CuNb4Ba2As7 [P2_1] by ML-DFT-r2SCAN => net moment 0.000 μB/atom